# ML estimates for possibly hypothetical materials (not simulated directly)

Cs4Zn3F10 (Cmce) by ML-r2SCAN → static dielectric constant 8.0
K5TcGe3O12 (C2/m) by ML-r2SCAN → static dielectric constant 9.0
erythrosiderite (K2FeCl5·H2O) by ML-r2SCAN+U, with HSE06's ε∞ → static dielectric constant 7.0
In2YF9 (P321) by ML-r2SCAN → static dielectric constant 6.32
Ca3V2H4Si2O8 (P-1) by ML-r2SCAN → static dielectric constant 10.7
SrSc2O4 (Immm) by ML-r2SCAN → static dielectric constant 22.0
NbNiBi (F-43m) by ML-r2SCAN → static dielectric constant 36.2
CdMnGa4Se8 (C2) by ML-r2SCAN+rVV10 and PBEsol+U → static dielectric constant 10.3
Co2SmAl3O8 (Pn-3m) by ML-r2SCAN → static dielectric constant 11.6
PaO(TaO4) (P2_12_12_1) by ML-HSE06 → static dielectric constant 31.2
ZnSiAs2 (I-42d) by ML-r2SCAN → static dielectric constant 12.6
BaSr4Ga6Te4Se10 (Imm2) by ML-r2SCAN and r2SCAN+rVV10 → static dielectric constant 13.2